Estimates for ideal, clean interfaces

| Compound | Theory | Remark | Work of separation [J/m²] |
|---|---|---|---|
| hexagonal manganese antimonide (101̄0)/tetragonal AlInAs₂(001) [zincblende (100)] | ML-r2SCAN+rVV10 | this method failed a lab check: work of separation | 0.89 |
| orthorhombic Ir₂Si(001)/cubic lead telluride (100) | ML-r2SCAN+rVV10 | this method failed a lab check: work of separation | 1.66 |
| cubic PdCu₃(110)/orthorhombic ruthenium diantimonide (110) | ML-r2SCAN+rVV10 | this method failed a lab check: work of separation | 2.52 |
| lead tungstate (001)/lanthanum(111) interface | ML-r2SCAN+rVV10 | this method failed a lab check: a work of adhesion's change between two substrates | 1.41 |
| rock-salt lithium iodide (111)/orthorhombic potassium triselenide (110) | ML-r2SCAN+rVV10 | - | 0.36 |
| tetragonal pentamolybdenum trisilicide (110)/silica(001) (P4₁2₁2) | ML-r2SCAN+rVV10 | this method failed a lab check: work of separation | 2.23 |
| bcc lithium(110)/cubic YZn(100) | ML-r2SCAN+rVV10 | - | 1.7 |
| AuCu3-type TmIn₃(100)/hexagonal Ru₂B₃(101̄2) | ML-r2SCAN+rVV10 | - | 3.24 |
| fcc cobalt(111)/cubic YIr₂(110) | ML-r2SCAN+rVV10 | - | 3.67 |
| fcc platinum(100)/hexagonal magnesium telluride (101̄0) | ML-r2SCAN+rVV10 | this method failed a lab check: work of separation | 2.14 |
| hexagonal pentatitanium trisilicide (0001)/rhombohedral thorium(IV) nitride (0001) | ML-r2SCAN+rVV10 | this method failed a lab check: work of separation | 2.15 |
| Cmcm Pd3Te2(010) on P-6m2 ZrTe(10-10) | ML-r2SCAN+rVV10 | - | 1.2 |
| antifluorite diiridium phosphide (100)/rhombohedral PdCoO₂(0001) | ML-r2SCAN+rVV10 | - | 4.9 |
| bcc sodium(110)/MAX-phase Ti₂AlN(0001) | ML-r2SCAN+rVV10 | - | 1.61 |
| Pm-3m Cu3Au(111) on P42/mnm MgF2(101) | ML-r2SCAN+rVV10 | this method failed a lab check: work of separation | 0.65 |
| cubic hafnium dodecaboride (111)/trigonal Ni₂In₃(101̄0) | ML-r2SCAN+rVV10 | - | 3.28 |
| rock-salt nickel oxide (100)/tetragonal tin dioxide (110) | ML-r2SCAN+rVV10 | - | 1.44 |
| I41/amd BaCu2O2(001) on Fm-3m CsH(100) | ML-r2SCAN+rVV10 | - | 0.71 |
| ditantalum boride (101)/copper(111) interface | ML-r2SCAN+rVV10 | this method has passed no lab check, and failed one on pairs that react | 3.91 |
| bcc vanadium(110)/C15 HfMo₂(110) | ML-r2SCAN+rVV10 | - | 4.88 |
| L12 trinickel silicide (110)/delafossite PtCoO₂(112̄0) | ML-r2SCAN+rVV10 | - | 3.1 |
| tetragonal titanium trialuminide (001)/tetragonal tetrapalladium sulfide (100) | ML-r2SCAN+rVV10 | - | 4.86 |
| Im-3m W(100) on P4/nmm ThOSe(001) | ML-r2SCAN+rVV10 | this method failed a lab check: work of separation | 1.78 |
| β′-NbRu(101)/tetragonal SrGa₄(112) | ML-r2SCAN+rVV10 | - | 2.67 |
| A15 Nb₃Te(100)/cubic barium fluoride (111) | ML-r2SCAN+rVV10 | this method failed a lab check: work of separation | 0.76 |
| tin selenide (010) (Cmcm)/cubic cadmium telluride (100) | ML-r2SCAN+rVV10 | - | 0.39 |
| fcc rhodium(111)/rhombohedral LaCuO₂(011̄2) | ML-r2SCAN+rVV10 | this method failed a lab check: work of separation | 1.65 |
| cubic rubidium oxide (111)/rhombohedral indium monoselenide (0001) | ML-r2SCAN+rVV10 | - | 0.31 |
| hexagonal Pm(0001)/rhombohedral molybdenum disulfide (0001) | ML-r2SCAN+rVV10 | this method failed a lab check: work of separation | 1.66 |
| tetragonal thallium tetrafluoroaluminate (001)/orthorhombic GeAsSe(001) | ML-r2SCAN+rVV10 | - | 0.2 |
| Pm-3n Nb3Pt(111) on Fm-3m SrO(100) | ML-r2SCAN+rVV10 | this method failed a lab check: work of separation | 1.84 |
| MoSi2-type TaNi₂(001)/tetragonal rubidium tetrafluoroaluminate (001) | ML-r2SCAN+rVV10 | this method failed a lab check: work of separation | 0.2 |